Rough figures, taken from calculations and perturbed at random.

Checked the approximate HSE06 hybrid DFT complex binding energy for neutral pair from neutral constituents (positive if bound) for As on Si's site next to Ge on Si's site in 4H-SiC (P63mc) and got 0.07 eV.
Our approximate r2SCAN meta-GGA estimate of the energy of transfer from bulk Si0.75Ge0.25 to bulk silicon for the Si/Si0.75Ge0.25(001) heterojunction with Na incorporated interstitially at the interface (at a coverage of 1.66 × 10¹⁴ atoms cm⁻²) (remark: the alloy is an ordered stand-in) is about 0.07 eV.
The predicted unrelaxed work of separation for PbPt on amorphous HfO2 (remark: a learned potential made the glass), using approximate r2SCAN meta-GGA, is 0.57 J m-2.
Applied to a H interstitial defect neighboring a Ta-on-Zr substitution (H_i–Ta_Zr) in monoclinic zirconia (P21/c), approximate HSE06 hybrid DFT gives the complex binding energy for (Ta_Zr-H_i)^{0} from Ta_Zr^{+1} + H_i^{-1} (positive if bound) as 0.28 eV.
Question: For Cu alloyed with S (T = 800 K), what is the Gibbs free energy of grain boundary segregation in approximate r2SCAN meta-GGA? Answer: -0.96 eV.
For the energy of segregation from the bulk for the phosphorus dopant replacing silicon at site 1 of atomic plane 4 (coordinated by 4 Si) at the interface between silicon and amorphous Ti0.33Si0.67, sample 1, the approximate HSE06 + SOC value is -0.5 eV.
If approximate r2SCAN meta-GGA is used for Pd migration by the vacancy mechanism in W (Im-3m, bcc, on W's site, paired with a vacancy of W), the resulting Eb(sol–vac) (attraction positive) is 0.5 eV.
For a system consisting of a missing O atom neighboring a missing O atom (V_O–V_O) in rutile titanium dioxide (remark: sensitive to the host's soft mode), the approximate HSE06 hybrid DFT complex binding energy for neutral pair from neutral constituents (positive if bound) is about 0.58 eV.
